# Approximate values from a learned model for known or invented materials

Ta2B on AlGaN2(0001)
functional: ML-r2SCAN with HSE06 band edges
remark: this method failed a lab check
Schottky barrier height for electrons: 1.1 eV

Pt5Ga3/N-terminated diamond(100)
functional: ML-r2SCAN with HSE06 band edges
remark: this method failed a lab check
Schottky barrier height for electrons: 3.3 eV

NbGe2/c-BN(110)
functional: ML-r2SCAN with HSE06 band edges
remark: this method failed a lab check
Schottky barrier height for electrons: 2.8 eV

ScIr2/InGaAs2(001)
functional: ML-r2SCAN with HSE06 band edges
remark: this method failed a lab check
Schottky barrier height for electrons: -0.2 eV